Bi4 Br2 Cd1 O6 features an ML-estimated band gap E_g of 2.45 electron-volts.